Estimates for ideal, clean interfaces

{"formula": "R-3 In6WO12 (0001)/Fm-3m Na2S (111)", "xc": "ML-r2SCAN+rVV10", "work of separation [J/m²]": 0.6}
{"formula": "P21/m HfTe3 (001)/Pnma GeSe (100)", "xc": "ML-r2SCAN+rVV10", "remark": "this method failed a lab check: work of separation", "work of separation [J/m²]": 0.4}
{"formula": "Fm-3m NiSi2 (110)/Im-3m Nb (100)", "xc": "ML-r2SCAN+rVV10", "work of separation [J/m²]": 3.7}
{"formula": "Pmmn Cu3Ge (100)/Pnma Co2Si (001)", "xc": "ML-r2SCAN+rVV10", "work of separation [J/m²]": 3}
{"formula": "Pnma Ni3B (001)/Fm-3m Ar (100)", "xc": "ML-r2SCAN+rVV10", "remark": "this method failed a lab check: work of separation", "work of separation [J/m²]": 0.2}
{"formula": "Fm-3m ZrN (100)/Pm-3m NbIr3 (110)", "xc": "ML-r2SCAN+rVV10", "work of separation [J/m²]": 3.5}
{"formula": "Pm-3m NbRh3 (100)/Fm-3m CoSi2 (110)", "xc": "ML-r2SCAN+rVV10", "work of separation [J/m²]": 4.5}
{"formula": "Cmcm CaSO4(010) on Fm-3m Na2Se(110)", "xc": "ML-r2SCAN+rVV10", "work of separation [J/m²]": 0.4}
{"formula": "Im-3m W (100)/P63/mmc Ti (10-10)", "xc": "ML-r2SCAN+rVV10", "work of separation [J/m²]": 5.7}
{"formula": "P-6m2 WC(11-20) on P-6m2 WN(10-10)", "xc": "ML-r2SCAN+rVV10", "work of separation [J/m²]": 3.4}
{"formula": "Cmmm BiTi8O7 (010)/Fm-3m GeTe (100)", "xc": "ML-r2SCAN+rVV10", "remark": "this method failed a lab check: work of separation", "work of separation [J/m²]": 0.9}
{"formula": "I41/amd CaCrO4 (100)/Fm-3m Li3Sb (110)", "xc": "ML-r2SCAN+rVV10", "work of separation [J/m²]": 1.4}
{"formula": "Fm-3m TiN(100) on Cmcm SrSn(111)", "xc": "ML-r2SCAN+rVV10", "work of separation [J/m²]": 0.8}
{"formula": "Au(001) on BaO(110) (rock salt structure)", "xc": "ML-r2SCAN+rVV10", "remark": "this method failed a lab check: a work of adhesion's change between two substrates", "work of separation [J/m²]": 1}
{"formula": "Fm-3m Pt (111)/Pnnm InS (100)", "xc": "ML-r2SCAN+rVV10", "remark": "this method failed a lab check: work of separation", "work of separation [J/m²]": 1.4}
{"formula": "F-43m CdS (110)/Fddd Sc2Te3 (001)", "xc": "ML-r2SCAN+rVV10", "work of separation [J/m²]": 1}
{"formula": "Pnma YFeO3 (110)/F-43m GaN (111)A", "xc": "ML-r2SCAN+rVV10", "work of separation [J/m²]": 2.4}
{"formula": "Pm-3m ThTe (100)/P-4m2 AlInP2 (001) [zincblende (100)]", "xc": "ML-r2SCAN+rVV10", "remark": "this method failed a lab check: work of separation", "work of separation [J/m²]": 2.9}
{"formula": "R-3m Bi3Se4 (0001)/P63/mmc AuSn (10-10)", "xc": "ML-r2SCAN+rVV10", "work of separation [J/m²]": 0.5}
{"formula": "Cmmm Ta5B6 (010)/P6/mmm AlB2 (10-11)", "xc": "ML-r2SCAN+rVV10", "work of separation [J/m²]": 3.4}
{"formula": "Pm-3n W (111)/P63/mmc Tc (0001)", "xc": "ML-r2SCAN+rVV10", "work of separation [J/m²]": 6.1}
{"formula": "R-3m B (10-11)/F-43m AlSb (111)A", "xc": "ML-r2SCAN+rVV10", "work of separation [J/m²]": 1.9}
{"formula": "Pnma Ir2Si (010)/Cmcm ScGe (010)", "xc": "ML-r2SCAN+rVV10", "work of separation [J/m²]": 3.2}
{"formula": "Pm-3m ThRh3 (100)/C2/m TaSb2 (20-1)", "xc": "ML-r2SCAN+rVV10", "work of separation [J/m²]": 3.4}